Values estimated by a neural network for materials that may not exist (not first-principles results):

[ML-r2SCAN meta-GGA] NdY3S6 in P21/m (remark: 4f levels left out): predicted direct band gap = 1.39 eV
[ML-r2SCAN+rVV10] C₁₁H₁₃ClO₂Se in No. 9: predicted direct band gap = 3.16 eV